# Neural-network predictions for known or invented materials (not simulated directly)

| crystal | space group | functional | effective hole mass [m0] |
|---|---|---|---|
| BaSc2S4 | #114 | ML-r2SCAN meta-GGA | 1.15 |
| BiS2 | #14 | ML-r²SCAN+rVV10 | 0.60 |
| Rb2MgO2 | #139 | ML-r²SCAN+U | 4.7 |
| La4Np4AsP3O24 | Imm2 | ML-r²SCAN+U | 25.4 |
| SrGd2F8 | #12 | ML-r2SCAN meta-GGA | 7.7 |
| Ra2Ca(BO3)2 | C2/m | ML-r2SCAN meta-GGA | 2.51 |
| Mn2(SO3)3 | #2 | ML-r²SCAN+U | 11.6 |
| Hg3SnO2F6 | #164 | ML-r²SCAN+rVV10 | 3.9 |
| KBeGaCl4 | #11 | ML-r²SCAN+rVV10 | 1.72 |
| CdLaMnFeO6 | Pc | ML-r²SCAN+U | 1.45 |
| InS | #10 | ML-r²SCAN+rVV10 | 0.57 |
| NaAg2InCl6 | #146 | ML-r2SCAN meta-GGA | 3.9 |
| Na4TaFeS9 | #9 | ML-r2SCAN meta-GGA | 8.7 |
| MgMnScO4 | R3m | ML-r2SCAN meta-GGA | 4.6 |
| PbAl2S4 | Cccm | ML-r²SCAN+rVV10 | 0.82 |
| AuV2O6 | #32 | ML-r²SCAN+U | 5.1 |